Estimated by a model fitted to DFT

Calculations on diffusion of the Y_Ga-V_Ga complex in GaP (charge state -3) with estimated r2SCAN meta-GGA yield a migration barrier of 2.36 eV.

Calculations on the complex formed by Sr incorporated on the Hf sublattice and an interstitial Na atom in monoclinic HfO2 (P21/c, monoclinic) with ML-predicted HSE06 hybrid DFT yield an E_bind for Sr_Hf[+] + Na_i[+] ⇌ (Sr_Hf–Na_i)[2+] (positive if bound) of 0.09 eV.

With ML-estimated HSE06 hybrid DFT, we obtain for the complex formed by an interstitial Cr atom and an interstitial Ni atom in Si an E_bind for EF at midgap (positive if bound) of 0.22 eV.

With surrogate r2SCAN meta-GGA, we obtain for diffusion of the N_O-V_O complex in ZnO (charge state -1) a migration barrier of 2.71 eV.

With ML-estimated HSE06 hybrid DFT, we obtain for the complex formed by Na incorporated on the Si sublattice and Y incorporated on the Zr sublattice in zircon-type ZrSiO4 (remark: shallow levels aren't counted) an ε(+/0) − Ev of 0.52 eV.

With ML-estimated r2SCAN meta-GGA, we obtain for diffusion of the Sc_Zn-V_Zn complex in ZnTe (charge state -1) a migration barrier of 1.34 eV.

With ML-HSE06 hybrid DFT, we obtain for the complex formed by Ga incorporated on the Al sublattice and Nb incorporated on the Al sublattice in α-Al2O3 an E_bind for Ga_Al[0] + Nb_Al[2+] ⇌ (Ga_Al–Nb_Al)[2+] (positive if bound) of 0.03 eV.

Calculations on the complex formed by S incorporated on the N sublattice and an interstitial K atom in β-Si3N4 (P63/m, hexagonal) with ML-predicted HSE06 hybrid DFT (remark: shallow levels aren't counted) yield an ε(2+/0) − Ev of 3.62 eV.

Calculations on the complex formed by Te incorporated on the Si sublattice and an interstitial O atom in 4H-SiC with estimated HSE06 hybrid DFT (remark: shallow levels aren't counted) yield an ε(2+/0) − Ev of 1.44 eV.

Calculations on the complex formed by C incorporated on the Ge sublattice and C incorporated on the Si sublattice in zinc-blende Si0.5Ge0.5 (an ordered alloy) with ML-estimated HSE06 hybrid DFT yield an E_bind for C_Ge[0] + C_Si[0] + e⁻ ⇌ (C_Ge–C_Si)[-] (positive if bound) of -0.5 eV.

Calculations on the complex formed by Si incorporated on the N sublattice and an Al vacancy in AlN with estimated HSE06 hybrid DFT (remark: shallow levels aren't counted) yield an ε(3-/4-) − Ev of 4.84 eV.

With estimated HSE06 hybrid DFT, we obtain for the complex formed by Sb incorporated on the Sn sublattice and an interstitial Cr atom in tetragonal rutile SnO2 an E_bind for EF at the CBM (positive if bound) of 0.15 eV.

With ML-estimated HSE06 hybrid DFT, we obtain for the complex formed by Mg incorporated on the Si sublattice and Zn incorporated on the Si sublattice in quartz (SiO2) (P3221, trigonal) (remark: shallow levels aren't counted) an ε(2-/3-) − Ev of 4.51 eV.

Calculations on Ni migration by the interstitial mechanism in HfSiO4 (I41/amd) (zircon-type, charge +1) with surrogate r2SCAN meta-GGA yield a migration barrier of 0.45 eV.

With surrogate HSE06 hybrid DFT, we obtain for the complex formed by La incorporated on the Ga sublattice and a Ga vacancy in monoclinic Ga2O3 an E_bind for La_Ga[0] + V_Ga[2-] ⇌ (La_Ga–V_Ga)[2-] (positive if bound) of 0.81 eV.

Calculations on As_i migration in bulk 2H-WSe2 (P63/mmc, hexagonal) (charge state -1) with ML-predicted r2SCAN meta-GGA yield a migration barrier of 0.99 eV.